Surrogate-model predictions

When lithium substituting for hafnium next to an interstitial hydrogen atom (Li_Hf–H_i) in monoclinic hafnium oxide in P21/c is calculated with ML-estimated HSE06, the binding energy of the complex for Li_Hf^-1 + H_i^+1 -> (Li_Hf-H_i)^0 (isolated defects minus complex) is 1.11 eV.